# Output of a DFT surrogate

ML-r²SCAN predicts that rhombohedral TaRh3Pr2 (space group #166) has a plasma energy of 4.19 eV.

ML-HSE06 predicts that a N atom occupying an O lattice site (NO) in orthorhombic yttrium oxytungstate (Y2WO6) (space group #19) (remark: further charges may be stable) has a (+1/0) thermodynamic transition level above the valence band edge of 2.12 eV.

ML-r²SCAN gives the tetragonal Mg5Si4(201) surface (space group #92) a work function φ of 3.88 eV.

ML-r²SCAN predicts that TiGa3 on Ga2AsP(001) has an areal energy density of the interface of 0.96 J/m2.